To the reader: each result here is what a machine-learned model estimates the named functional would give, not a calculation or measurement. Some random noise has been added.

The ML-estimated r²SCAN segregation energy (final minus initial energy as the dopant leaves the semiconductor interior for the best interface site) for Te on a host lattice site where HfMo2 meets Si(110) (remark: an idealized interface) is -2.2 eV.
If you need the best-site segregation energy for an extra S atom between lattice sites at the boundary between Si(001) and a film of Lu (remark: an idealized interface), ML-estimated r²SCAN gives -5.6 eV.
Within the ML-estimated r²SCAN approximation, the best-site segregation energy (interface minus semiconductor interior) for N occupying one Si site at the junction of CrGe and Si(111) (remark: an idealized interface) takes the value -2.51 eV.
When interstitial Ti at the junction of Pb and Ge(001) (remark: an idealized interface) is treated with ML-estimated r²SCAN, the interface segregation energy (referenced to the dopant inside the semiconductor, negative if the best interface site attracts it) is -1.7 eV.
ML-estimated r²SCAN puts the interfacial segregation energy (energy at the preferred interface site, taking the semiconductor interior as zero) for interstitial Fe located at the Si(001)/Pd (fcc) boundary (remark: an idealized interface) at about -1.61 eV.
Density functional theory with ML-estimated r²SCAN puts the segregation energy (final minus initial energy as the dopant leaves the semiconductor interior for the best interface site) for Bi at a site normally held by Si in the interfacial region of YPt2/Si(110) (remark: an idealized interface) at about -1.42 eV.
Note on the HfN (rock salt)/Si(111) heterointerface hosting an interstitial Ti atom (remark: an idealized interface): minimum segregation energy (interface minus semiconductor interior, at the most favourable site) with ML-estimated r²SCAN is -0.7 eV.
At the ML-estimated r²SCAN level, the dopant segregation energy for one Cl atom in an interstitial position at the interface that Ge(111) forms with Pd2Ge (Fe2P type) (remark: an idealized interface) is about -2.2 eV.
Density functional theory with ML-estimated r²SCAN puts the dopant segregation energy for the O_i defect at the interface between YRh5 and Si(110) (remark: an idealized interface) at about -0.4 eV.
For the segregation energy per dopant atom of Bi at a site normally held by Si at the interface of Si(001) with an overlayer of Ta2Si (remark: an idealized interface), ML-estimated r²SCAN yields -0.6 eV.
The segregation energy that ML-estimated r²SCAN assigns to substitutional N at the interface that Si(001) forms with ZrIr2 (remark: an idealized interface) is -2.3 eV.
